Learned estimates of DFT results for real and hypothetical materials

[ML-DFT-r2SCAN] Mg10Sn3SbPdAu6 in P4/mbm: unscreened plasma frequency = 5.61 eV
[ML-DFT-r2SCAN] Pd3Zn4 in P63/m, (12-30) surface: WF = 4.59 eV
[ML-r²SCAN+rVV10] 1L-PbI2 in contact with AuAl2 (111): unrelaxed separation energy per unit area = 0.26 J m⁻²
[ML-HSE06 on a learned potential's paths] CsCeSiS4 in Pnma, interstitial Cs (Cs_i) diffusion, ion charge: 1, path: the easiest: migration barrier = 0.41 eV
[ML-DFT-r2SCAN] Ba2Ca4Sn3 in Cmme: E_form = -0.74 eV/atom
[ML-r²SCAN+rVV10 with HSE06 band edges] TiO2 (101) [P42/mnm] with a WP2 (021) overlayer (remark: this method failed a lab check): electron Schottky barrier = 0.53 eV
[ML-DFT-r2SCAN] LiYCoSeS2 in Cmcm: electronic contribution to the dielectric constant = 6.51
[ML-r²SCAN+rVV10] Sb (0001) on Sr-terminated orthorhombic perovskite-type SrHfO3 (101) (remark: this method failed a lab check): reversible work per unit area to separate the interface into two free surfaces = 0.37 J m⁻²
[ML-DFT-r2SCAN] non-crystalline tellurium niobium hafnium oxide (Nb/(Te+Nb+Hf) = 0.27, Hf/(Te+Nb+Hf) = 0.04) (remark: a learned potential made the glass): static k value = 24.8
[ML-r²SCAN+rVV10 with HSE06 band edges] 1L-WSSe (Se side down) in contact with ZrSiTe (remark: this method failed a lab check): electron Schottky barrier = 1.62 eV
[ML-DFT-r2SCAN] diamond (111) covered by TiSi2: energy per unit interface area = 2.93 J m⁻²
[ML-DFT-r2SCAN] La2Mg25Nb8Al12In3 in P4mm: unscreened plasma frequency = 2.51 eV
[ML-DFT-r2SCAN] CdSe (10-10) covered by ZrSi2: energy per unit interface area = -0.33 J m⁻²
[ML-DFT-r2SCAN] non-crystalline AlON (42 at.% Al, 48.2 at.% O and 9.9 at.% N) (remark: a learned potential made the glass): formation energy per atom = -2.73 eV/atom
[ML-r²SCAN+rVV10 with HSE06 band edges] Ta (110) on wurtzite-type BeO (11−20): electron Schottky barrier = 4.77 eV
[ML-r²SCAN+rVV10 with HSE06 band edges] P212121 As2O5(100) on I4/mmm Ca4P2O(001): valence-band offset (film minus the substrate) = -3.49 eV